Surrogate-model predictions

HoTl(100) with a BaNb4O6(001) overlayer was studied in surrogate r²SCAN+rVV10, where its work of separation equals 2.72 J/m^2.